Output of a DFT surrogate for real and hypothetical materials:

* GdFeWO6 [P-31c]: ML-r2SCAN+U and HSE06 ε∞ 4.8
* NaOCN [P1]: ML-r2SCAN ε∞ 2.2
* SnSrF4 [Cmc21]: ML-r2SCAN ε∞ 2.7
* ZnAl2Te4 [Cmme]: ML-r2SCAN r2SCAN electronic dielectric constant 7.2
* Fr2AgInCl6 [Fm-3m]: ML-HSE06 ε∞ 3.4
* Sr2LuSbO6 [P21/c]: ML-r2SCAN ε∞ 3.8
* LiNbS2 [P63/mmc]: ML-HSE06 ε∞ 11
* CsBSe3 [P21/c]: ML-r2SCAN r2SCAN electronic dielectric constant 4.5
* TlAlTe2 [I4/mcm]: ML-r2SCAN and r2SCAN+rVV10 ε∞ 10
* Ni7(SeO3)6Cl2 [R-3]: ML-HSE06 ε∞ 3.5
* SrMgP2O7 (strontium magnesium diphosphate) [P-1]: ML-HSE06 ε∞ 2.6
* ZnTa2N4 [Pm]: ML-r2SCAN ε∞ 10
* CuGaBr4 [I-4]: ML-HSE06 ε∞ 3.6
* YInSe3 [P-1]: ML-r2SCAN and r2SCAN+rVV10 ε∞ 6.5
* ZnGa3SiN5 [P21]: ML-r2SCAN ε∞ 5.2
* AlFeN2 [P-4m2]: ML-r2SCAN ε∞ 7.8
* Tl3Fe5Cu2O10 [P-1]: ML-HSE06 ε∞ 5.7
* K8La10N2S17 [Cm]: ML-r2SCAN r2SCAN electronic dielectric constant 4.8
* Rb4SeSBr12 [Pbca]: ML-r2SCAN and r2SCAN+rVV10 ε∞ 3.9
* Sr2(SO4)2·H2O [P31]: ML-r2SCAN r2SCAN electronic dielectric constant 2.5
* Sr2ZnF6 [Immm]: ML-r2SCAN ε∞ 2.2
* Ca3PbSe6S14 [P-421c]: ML-r2SCAN r2SCAN electronic dielectric constant 6.3
* CaCl2 [R-3m]: ML-r2SCAN+U+rVV10 and HSE06 ε∞ 2.7
* CdAlSeTe [Fmm2]: ML-r2SCAN r2SCAN electronic dielectric constant 6.9
* Zn2Be2SeS3 [Pmn21]: ML-r2SCAN and HSE06 ε∞ 5.2
* Tl4Ce3NpS8 [R-3m]: ML-r2SCAN r2SCAN electronic dielectric constant 6.7
* CaLiOF [R3m]: ML-r2SCAN r2SCAN electronic dielectric constant 2.6
* SrPbZn2F8 [I-4]: ML-r2SCAN ε∞ 2.6
* LiUPaSb4O16 [P3112]: ML-HSE06, on the structure from r2SCANh HSE06 electronic dielectric constant 3.9
* Mg(HSeO3)2 (magnesium hydrogen selenite) [P21/c]: ML-r2SCAN ε∞ 2.9
* CsCd2AlTe4 [P3121]: ML-r2SCAN ε∞ 6.2
* Ca14CdZnO16 [Pmmm]: ML-HSE06, on the structure from r2SCAN+U ε∞ 3.5